Slide 4: rhombohedral Mn2ScPO6 (R-3) at a glance
ML-estimated lattice constant a: 8.61 ångströms
The ML-estimated lattice constant a of R-3m Rb4Sn2Pt7, for what it's worth, is 5.90 Å.
Exercise 4. Use the fact that the ML-estimated a-axis lattice constant of cubic Li2GaNi [F-43m] is 0.5983 nm.
- SrTbCoO4 (space group I4/mmm): ML-estimated a-axis length ~ 3.805 Å
Property summary for cubic Rb2HfI6 (Fm-3m): ML-estimated lattice constant a, 10.54 angstroms.
hexagonal NdOs3Ga2 [P6/mmm] has an ML-estimated lattice constant a of 7.82 angstroms.
The ML-estimated lattice parameter a of rhombohedral EuGa4As2 (R-3m) is 5.738 angstroms (room temperature).